Estimates, from a fitted model

compound | ML-estimated lattice parameter a [Å]
cubic Cu₀.₀₂Zn₀.₉₈Cr₂S₄ (Fd-3m) = 10.2
cubic Pr₂Ti₂O₇ (Fd-3m) = 9.7
I4/mmm Mn1.2Yb1.2Ga = 5.95
cubic BaY₂S₄ (Fd-3m) = 10.0
tetragonal Rh₂SeO₆ (P4₂/mnm) = 4.66
tetragonal K₃Te₂Ni (P4₁2₁2) = 7.1
hexagonal Ti₄Ba₆Pr₂O₁₇ (P6₃/mmc) = 5.88
hexagonal Sb₅Pd (P6/mmm) = 6.09
trigonal Na₂SrCo(PO₄)₂ (P-3m1) = 6.4
I4/mmm Y(GeOs)2 = 4.11
trigonal GdCuCdAs₂ (P-3m1) = 4.23
tetragonal Ba₅Sn₂.₉Ge₀.₁ (I4/mcm) = 9.4
hexagonal Nb₅Sn₃ (P6₃/mcm) = 8.8
tetragonal Mn₀.₉₅Co₀.₀₅Sb₂O₄ (P4₂/mbc) = 9.0
cubic Zn₀.₅₆₉₈Cd₀.₃₄₉₂Ga₀.₀₄₉S (F-43m) = 5.54
tetragonal Sr₀.₆Eu₀.₄Fe₂Sb₂Sn₀.₀₁₅ (I4/mmm) = 4.41